{"compound": "ordered Mg0.2Cd0.8Te", "space_group": "#119", "system": "point defect Co_Mg, under the most favorable growth conditions for the defect", "method": "ML-r2SCAN+rVV10 with HSE06 band edges", "remark": "further charges may be stable", "formation energy (EF = Eg/2) [eV]": 0.46}
{"compound": "ordered Ga0.6Al0.4N", "space_group": "#5", "system": "point defect Vac_N, under the most favorable growth conditions for the defect", "method": "ML-r2SCAN with HSE06 band edges", "remark": "further charges may be stable", "formation energy (EF = Eg/2) [eV]": 1.83}
{"compound": "Zn2TeS", "space_group": "I-42d", "system": "Te on S's site, in the growth that favours it most", "method": "ML-r2SCAN+rVV10 with HSE06 band edges", "remark": "further charges may be stable", "formation energy (EF = Eg/2) [eV]": 0.06}
{"compound": "Na4Ag2BiAs", "space_group": "#38", "system": "point defect Ag_Na, under the most favorable growth conditions for the defect", "method": "ML-r2SCAN with HSE06 band edges", "remark": "further charges may be stable", "formation energy (EF = Eg/2) [eV]": 0.51}
{"compound": "InGaTe3", "space_group": "#9", "system": "point defect Vac_Te, under the most favorable growth conditions for the defect", "method": "ML-r2SCAN+rVV10 with HSE06 band edges", "remark": "further charges may be stable", "formation energy (EF = Eg/2) [eV]": 1.05}
{"compound": "Zn3TeSe2", "space_group": "Cc", "system": "Te on Zn's site, in the growth that favours it most", "method": "ML-r2SCAN with HSE06 band edges", "remark": "further charges may be stable", "formation energy (EF = Eg/2) [eV]": 2.46}
{"compound": "MgZnSeS", "space_group": "#156", "system": "point defect As_Se, under the most favorable growth conditions for the defect", "method": "ML-r2SCAN with HSE06 band edges", "remark": "further charges may be stable", "formation energy (EF = Eg/2) [eV]": 0.92}
{"compound": "InGa7O12", "space_group": "P-1", "system": "H on O's site, in the growth that favours it most", "method": "ML-r2SCAN with HSE06 band edges", "remark": "further charges may be stable", "formation energy (EF = Eg/2) [eV]": 0.00}
{"compound": "Ag3SbS4", "space_group": "#31", "system": "point defect H_i", "method": "an ML model of the study of a defect (r2SCAN, against HSE06's band edges)", "remark": "further charges may be stable", "formation energy of the defect with the Fermi level at mid-gap, under growth conditions that favour it [eV]": 0.96}
{"compound": "Bi6MoO9Cl6", "space_group": "#12", "system": "point defect Cl_i", "method": "an ML model of the study of a defect (r2SCAN, against HSE06's band edges)", "remark": "further charges may be stable", "formation energy of the defect with the Fermi level at mid-gap, under growth conditions that favour it [eV]": 2.61}
{"compound": "tetragonal Mg2SnGeP4", "space_group": "I-4", "system": "samarium replacing germanium", "method": "an ML model of the study of a defect (r2SCAN, against HSE06's band edges)", "remark": "further charges may be stable", "formation energy of the defect with the Fermi level at mid-gap, under growth conditions that favour it [eV]": 2.64}
{"compound": "CdSnF6", "space_group": "#148", "system": "point defect Se_F, under the most favorable growth conditions for the defect", "method": "ML-r2SCAN with HSE06 band edges", "remark": "further charges may be stable", "formation energy (EF = Eg/2) [eV]": 1.77}
{"compound": "BeZnTe2", "space_group": "#8", "system": "point defect Te_Zn, under the most favorable growth conditions for the defect", "method": "ML-r2SCAN+rVV10 with HSE06 band edges", "remark": "further charges may be stable", "formation energy (EF = Eg/2) [eV]": 2.09}
{"compound": "CaMg7Hg16O24", "space_group": "#36", "system": "point defect N_O, under the most favorable growth conditions for the defect", "method": "ML-r2SCAN+rVV10 with HSE06 band edges", "remark": "further charges may be stable", "formation energy (EF = Eg/2) [eV]": 4.32}
{"compound": "ordered GaAs0.5P0.5", "space_group": "#160", "system": "point defect Si_Ga, under the most favorable growth conditions for the defect", "method": "ML-r2SCAN with HSE06 band edges", "remark": "further charges may be stable", "formation energy (EF = Eg/2) [eV]": 0.40}
{"compound": "BaCa3Ge2", "space_group": "Pmc21", "system": "Ca vacancy, in the growth that favours it most", "method": "ML-r2SCAN with HSE06 band edges", "remark": "further charges may be stable", "formation energy (EF = Eg/2) [eV]": 1.32}